{"compound": "HoPdGa", "space_group": "Pnma", "system": "neutral vacancy on the Ho sublattice, μ_Ho at the Ho-rich limit", "method": "ML-r²SCAN", "defect formation energy [eV]": 3.25}
{"compound": "MnNp5Se8", "space_group": "P-42m", "method": "ML-r²SCAN", "mean electron mass [electron masses]": 2.71}
{"compound": "monolayer ZrNCl on Cu3Au(111)", "method": "ML-r²SCAN+rVV10", "unrelaxed work of separation [J/m²]": 0.35}
{"compound": "Ba3W2O2(AsO4)4", "space_group": "P-1", "system": "(113) face, from the bulk band edges", "method": "ML-HSE", "ionization potential [eV]": 6.87}
{"compound": "TiAl(101) on GeO2(110) (rutile structure)", "method": "ML-r²SCAN+rVV10", "remark": "this method failed a lab check", "work of separation [J/m²]": 2.35}
{"compound": "orthorhombic Ag2SiO3(001) on cubic Ge(100), coincidence cell 2", "method": "ML-r²SCAN+rVV10", "remark": "this method failed a lab check", "work of separation [J/m²]": 1.84}
{"compound": "K2HgO2", "space_group": "I4/mmm", "system": "(114) surface", "method": "an ML model of the study of adsorption in HSE06+D4 (starting from r²SCAN's structures)", "adsorption energy of O by HSE06+D4 [eV]": 3.07}
{"compound": "Sr21Co14O43", "space_group": "P-1", "method": "ML-r²SCAN+U", "energy of formation [eV per atom]": -2.30}
{"compound": "Ba3Bi2Se6", "space_group": "R-3m", "system": "(0001) face", "method": "ML-r²SCAN+rVV10", "ionization potential [eV]": 6.27}
{"compound": "Ca2CdP2", "space_group": "Cmc2_1", "system": "temperature: 300", "method": "ML-r²SCAN", "mean lattice thermal conductivity with one isotope of each element at 300 K by the Boltzmann equation in r2SCAN [W/(m K)]": 2.42}
{"compound": "CaPt8Ag2", "space_group": "C2/m", "method": "ML-r²SCAN", "plasma frequency [eV]": 3.16}
{"compound": "amorphous Sn0.65Te0.25Ga0.1Ox", "method": "ML-r²SCAN", "remark": "a learned potential made the glass", "static dielectric constant": 15.0}